A fitted model's guesses for materials that may not exist (not calculations)

ML-HSE06 + spin-orbit coupling run on InP/In0.3125Al0.6875As0.875P0.125 on GaAs0.5P0.5(110) (remark: this method failed a lab check) finished: CBM of In0.3125Al0.6875As0.875P0.125 relative to InP = 0.19 eV